Estimates, from a fitted model

Columns: ML-estimated band gap [eV]; ML-estimated highest optical phonon frequency [cm^-1]
EuSe0.02S0.98: 1.74 192
As4In2Sr3: 0.81 220
WO1.6S0.4: 1.53 707
Cs3Bi0.25Sb1.75Br9: 2.46 209
La0.3Y0.7H3: 2.32 1581
Ag3La2RbSe5: 1.85 195
LiBi2Se3Cl: 0.77 265
Sb1.98Cu0.02S3: 1.67 333